At the ML-r2SCAN+D3 level, Ge0.52As0.28Sb0.2 glass (remark: a learned potential made the glass) shows a per-atom formation energy of -0.02 eV/atom. According to ML-r2SCAN+D3, amorphous Ga34As31Sb6Te17S12 (remark: a learned potential made the glass) has a per-atom formation energy of -0.26 eV/atom. According to ML-r2SCAN+D3, Te0.41Si0.21Se0.15Sb0.13Ge0.1 glass (remark: a learned potential made the glass) has a per-atom formation energy of -0.04 eV/atom. At the ML-r2SCAN level, amorphous Si66Sc34 oxide (remark: a learned potential made the glass) shows a per-atom formation energy of -3.14 eV/atom. At the ML-r2SCAN+D3 level, amorphous Ge24Te76 (remark: a learned potential made the glass) shows a per-atom formation energy of 0.08 eV/atom. According to ML-r2SCAN, silicon magnesium yttrium oxynitride glass (Si0.8Mg0.15Y0.05O0.932N0.596) (remark: a learned potential made the glass) has a per-atom formation energy of -2.15 eV/atom. At the ML-r2SCAN+D3 level, Te0.77Sb0.14Ge0.09 glass (remark: a learned potential made the glass) shows a per-atom formation energy of 0.06 eV/atom. According to ML-r2SCAN, amorphous Sr57S43 oxide (remark: a learned potential made the glass) has a per-atom formation energy of -2.73 eV/atom. According to ML-r2SCAN+D3, S0.6Ga0.36Si0.04 glass (remark: a learned potential made the glass) has a per-atom formation energy of -0.72 eV/atom. At the ML-r2SCAN+D3 level, Se0.74Si0.15Ge0.11 glass (remark: a learned potential made the glass) shows a per-atom formation energy of -0.23 eV/atom. According to ML-r2SCAN+D3, S0.71Te0.16Ge0.07As0.06 glass (remark: a learned potential made the glass) has a per-atom formation energy of 0.01 eV/atom. At the ML-r2SCAN level, amorphous Si61Sr23Al16 oxide (remark: a learned potential made the glass) shows a per-atom formation energy of -3.08 eV/atom.